Estimated by a model fitted to DFT

{"compound": "holmium monotelluride (100) on top of scandium oxysulfide (0001)", "method": "ML-predicted r2SCAN+rVV10", "remark": "this method failed a lab check: work of separation", "work of separation [J/m²]": 0.74}
{"compound": "barium orthotitanate (001) on top of lithium peroxide (10-10)", "method": "ML-predicted r2SCAN+rVV10", "work of separation [J/m²]": 1.02}
{"compound": "YbIn(110) on top of barium aluminate (0001)", "method": "ML-predicted r2SCAN+rVV10", "remark": "this method failed a lab check: work of separation", "work of separation [J/m²]": 1.78}
{"compound": "MgPd(100) on top of Ba2ZnN2(101)", "method": "ML-predicted r2SCAN+rVV10", "remark": "this method failed a lab check: work of separation", "work of separation [J/m²]": 1.14}
{"compound": "Cmcm Y3Ge4(001) on Im-3m Nb(110)", "method": "ML-predicted r2SCAN+rVV10", "work of separation [J/m²]": 3.03}
{"compound": "LaRh(010) on top of Ba2ZnN2(001)", "method": "ML-predicted r2SCAN+rVV10", "remark": "this method failed a lab check: work of separation", "work of separation [J/m²]": 1.87}
{"compound": "SrSn(001) on top of AuSn4(110)", "method": "ML-predicted r2SCAN+rVV10", "work of separation [J/m²]": 1.25}
{"compound": "lanthanum tristannide (100) on top of V2B3(010)", "method": "ML-predicted r2SCAN+rVV10", "work of separation [J/m²]": 3.26}
{"compound": "barium hexafluorosilicate (11-20) on top of hafnium trisulfide (001)", "method": "ML-predicted r2SCAN+rVV10", "work of separation [J/m²]": 0.22}
{"compound": "magnesium aluminate (110) on top of silicon disulfide (010)", "method": "ML-predicted r2SCAN+rVV10", "work of separation [J/m²]": 0.33}
{"compound": "nickel ditelluride (0001) on top of Pd20Te7(11-20)", "method": "ML-predicted r2SCAN+rVV10", "work of separation [J/m²]": 1.29}
{"compound": "LaMg(110) on top of cesium oxide (10-14)", "method": "ML-predicted r2SCAN+rVV10", "remark": "this method failed a lab check: work of separation", "work of separation [J/m²]": 0.91}
{"compound": "FeNi3(111) on top of Ge2ON2(100)", "method": "ML-predicted r2SCAN+rVV10", "remark": "this method failed a lab check: work of separation", "work of separation [J/m²]": 2.74}
{"compound": "dimolybdenum nitride (101) on top of cesium(100)", "method": "ML-predicted r2SCAN+rVV10", "work of separation [J/m²]": 1.1}
{"compound": "discandium carbide (0001) on top of rhodium silicide (100)", "method": "ML-predicted r2SCAN+rVV10", "work of separation [J/m²]": 3.49}
{"compound": "HoHg(110) on top of Ti3InN(111)", "method": "ML-predicted r2SCAN+rVV10", "work of separation [J/m²]": 2.75}
{"compound": "cubic lanthanum(100) on top of hafnium triselenide (001)", "method": "ML-predicted r2SCAN+rVV10", "remark": "this method failed a lab check: work of separation", "work of separation [J/m²]": 3.45}
{"compound": "Fm-3m PtIn2(110) on Fm-3m ErSb(100)", "method": "ML-predicted r2SCAN+rVV10", "work of separation [J/m²]": 1.26}
{"compound": "Zr2InN(0001) on top of palladium tetrafluoride (110)", "method": "ML-predicted r2SCAN+rVV10", "remark": "this method failed a lab check: work of separation", "work of separation [J/m²]": 8.78}
{"compound": "NaRhO2(0001) on top of Ge2As2Te5(0001)", "method": "ML-predicted r2SCAN+rVV10", "work of separation [J/m²]": 0.66}
{"compound": "I4/mmm Mn2Au(001) on Cmcm ZrSi2(001)", "method": "ML-predicted r2SCAN+rVV10", "work of separation [J/m²]": 2.85}
{"compound": "aluminum diboride (0001) on top of SrSn(001)", "method": "ML-predicted r2SCAN+rVV10", "work of separation [J/m²]": 1.38}
{"compound": "copper dialuminide (101) on top of scandium monosilicide (010)", "method": "ML-predicted r2SCAN+rVV10", "work of separation [J/m²]": 2.04}
{"compound": "Pd20Te7(11-20) on top of titanium(0001)", "method": "ML-predicted r2SCAN+rVV10", "work of separation [J/m²]": 4.14}
{"compound": "diplatinum silicide (101) on top of magnesium telluride (11-20)", "method": "ML-predicted r2SCAN+rVV10", "remark": "this method failed a lab check: work of separation", "work of separation [J/m²]": 1.08}
{"compound": "platinum silicide (100) on top of MgMoN2(10-10)", "method": "ML-predicted r2SCAN+rVV10", "remark": "this method failed a lab check: work of separation", "work of separation [J/m²]": 2.14}
{"compound": "C2/m SrBi2O4(100) on I-42d CuInSe2(101)", "method": "ML-predicted r2SCAN+rVV10", "work of separation [J/m²]": 0.33}
{"compound": "strontium(10-11) on top of nickel nitride (0001)", "method": "ML-predicted r2SCAN+rVV10", "work of separation [J/m²]": 3.08}
{"compound": "P3121 BaZnO2(10-10) on F-43m InSb(110)", "method": "ML-predicted r2SCAN+rVV10", "work of separation [J/m²]": 1.03}
{"compound": "Pm-3m Ca3SnO(110) on P4/nmm PrSF(001)", "method": "ML-predicted r2SCAN+rVV10", "work of separation [J/m²]": 0.87}
{"compound": "lithium niobate-structured lithium tantalate (11−20)–titanium(0001) interface", "method": "ML-predicted r2SCAN+rVV10", "remark": "this method failed a lab check: a work of adhesion's change between two substrates", "work of separation [J/m²]": 3.06}
{"compound": "PbTi3O7(101) on top of boron arsenide (111)A", "method": "ML-predicted r2SCAN+rVV10", "work of separation [J/m²]": 1.11}